Properties predicted by machine learning for known or invented materials (not first-principles results):

Zn₂Ca₂Ge₃ (C2/m) by ML-DFT-r2SCAN → predicted Eg^SOC 0.00 eV
InCoAgF₆ (P3̄1c) by ML-r²SCAN+U → m*_DOS,h 11.7 mₑ
Rh₄Zr₃Y (R3̄m) by ML-DFT-r2SCAN → mean sound speed 2.57 km/s
Pt₂Sn₂Ca₇ (Pnnm) by ML-r²SCAN+rVV10 → density of states at the Fermi energy 0.383 per eV per atom
La5Te5S2 (C2/m) by ML-DFT-r2SCAN → C11 82 GPa
Pt₄Ga₈Zr₄Ba (C2/m) by ML-DFT-r2SCAN → resistivity–mean free path product (ρλ) 27.3 ×10⁻¹⁶ Ω m²
NpCr4Ca8 (I4/mmm) by ML-DFT-r2SCAN → cohesive energy 2.66 eV/atom
Hf2Rh3Sn (P-3m1) by ML-DFT-r2SCAN → intensity reflection coefficient at 633 nm 40.7 %